Input parameters for BaIn2GeTe6: ML-estimated coefficient of thermal expansion = 17.8 10⁻⁶/K